* Li4(OH)3I (P21/m): ML-DFT (r2SCAN) electronic dielectric constant 2.47
* LaSnNbO6 (C2): ML-hybrid DFT (HSE06) electronic dielectric constant 4.00
* BeZn2Te2S (Cmc2_1): ML-DFT (r2SCAN) ion-clamped dielectric constant (r²SCAN) 6.79
* GdAlB2O6 (R32): ML-PBE0 electronic dielectric constant 3.10
* Zn3Al2S6 (C2): ML-hybrid DFT (HSE06) electronic dielectric constant 4.84
* GaIn4AlLi2Te8 (P-1): ML-r2SCAN and r2SCAN+rVV10 electronic dielectric constant 7.89
* CuCdCoF6 (C2/c): ML-hybrid DFT (HSE06) electronic dielectric constant 2.44
* CsC3OF11 (P3): ML-DFT (r2SCAN) ion-clamped dielectric constant (r²SCAN) 1.86
* Ba6Na4Y2In4MoO20 (C2/c): ML-hybrid DFT (HSE06) electronic dielectric constant 3.77
* PtSeS (P3m1): ML-DFT (r2SCAN) electronic dielectric constant 19.0
* MgSiN2 (magnesium silicon nitride) (Pna2_1): ML-DFT (r2SCAN) electronic dielectric constant 4.11
* Sr4PdAu2Xe2F22 (P-1): ML-hybrid DFT (HSE06) electronic dielectric constant 2.50
* HgAl4Se7 (C2): ML-DFT (r2SCAN) ion-clamped dielectric constant (r²SCAN) 5.99
* NaMo2O4 (C2/c): ML-HSE06, on the structure from r2SCAN+U electronic dielectric constant 5.49
* BaAg2SiSe2S2 (P-1): ML-hybrid DFT (HSE06) electronic dielectric constant 5.68
* LaMoN3 (C2/c): ML-HSE06, on the structure from r2SCAN optical dielectric constant ε∞ calculated with HSE06 6.42